{"formula": "AlCu5", "sg": "P63/mmc", "xc": "ML-r²SCAN", "reflectance at 550 nm [%]": 68.4}
{"formula": "O40Te3W11", "sg": "R3m, no. 160", "xc": "ML-r2SCAN+U", "vib. free energy (100 K) [meV per atom]": 71.6}
{"formula": "Au9Ga4Ir5Mg12Pt2", "sg": "P4/mmm, no. 123", "xc": "ML-r²SCAN", "reflectance at 650 nm [%]": 67.2}
{"formula": "Co2Hf2Pd2Sb4Ti", "sg": "Pm, no. 6", "xc": "ML-r²SCAN", "saturation magnetisation μ_0M_s [T]": 0.008}
{"formula": "Cr4CuY", "sg": "P213, no. 198", "xc": "ML-r²SCAN", "average volume per atom [Å3/atom]": 16.1}
{"formula": "MgCdSi2P4", "sg": "I-4", "case": "In on Cd's site, in the growth that favours it most", "xc": "ML-r2SCAN with HSE06 band edges", "remark": "further charges may be stable", "defect formation energy ΔH_D,q (q = +1, E_F = E_V) [eV]": -1.15}
{"formula": "PSb2SeSr6", "sg": "P21/c, no. 14", "xc": "ML-r2SCAN+rVV10", "density [g/cm³]": 4.03}
{"formula": "Ba2CaO6Sc2", "sg": "C2/m, no. 12", "case": "for T = 300 K", "xc": "ML-r²SCAN", "phonon thermal conductivity parallel to c [W/m·K]": 3.22}